Estimates, from a fitted model

Columns: ML-estimated formation enthalpy per atom [eV atom⁻¹]; ML-estimated thermal conductivity [W/(cm K)]; ML-estimated average atomic volume [Å³]; ML-estimated compression modulus [GPa]; ML-estimated Debye temperature [K]
Zr0.8742Hf0.0558Se2: -1.5, 0.0491, 25.1, 36, 220
CuZn2: -0.11, 1.37, 13.62, 100, 370
Ni2Sn: -0.23, 0.297, 13.53, 160, 310
Rh3O: -0.26, 0.222, 12.45, 240, 360
Dy6WO12: -3.6, 0.0226, 13.57, 160, 400
Al3C: -0.13, 0.330, 13.40, 120, 670
TiTa2: -0.02, 0.155, 18.02, 150, 210
OsSn2: -0.01, 0.192, 20.1, 140, 280
Gd4Bi3: -1.0, 0.0137, 30.0, 58, 180
S5Zn3: -0.68, 0.0279, 18.20, 76, 350
AgHF2: -1.4, 0.0106, 12.54, 35, 170
CoRe2S2O11: -1.5, 0.0388, 13.06, 57, 350
Yb3FO4: -3.8, 0.0374, 13.02, 150, 380
KTl: -0.21, 0.0303, 35.9, 15, 120
KFe(SeO4)2: -1.2, 0.0276, 14.76, 33, 310
LiSn2N3: -0.25, 0.199, 12.83, 110, 470
RbGdF4 (space group P-6): -4.0, 0.0241, 16.17, 55, 280
MnPt2: -0.41, 0.51, 14.75, 200, 300
Rb2PdBr4: -1.4, 0.0095, 37.0, 12, 130
Sr3PN: -1.0, 0.0209, 25.3, 56, 330
Br3N (space group R-3): 0.20, 0.0131, 29.4, 8, 120
Ti4CoOs3: -0.60, 0.430, 14.36, 240, 390
K3SrBrO2: -2.0, 0.0144, 25.2, 31, 260
CaSn2: -0.51, 0.114, 29.1, 39, 230
MgCr: 0.12, 0.176, 17.41, 65, 380
SWO6: -1.7, 0.0427, 13.87, 31, 310
GaSCl: -1.2, 0.0233, 24.8, 21, 210
Ti2Ni3: -0.39, 0.092, 12.93, 160, 330
Dy3BiS6: -1.8, 0.0080, 22.8, 69, 260
Li8InNO8: -1.9, 0.0206, 9.45, 72, 560
Cu3Ag2Sn6N3Cl11: -0.68, 0.0055, 22.9, 25, 180
PdCd2: -0.35, 0.84, 20.1, 80, 210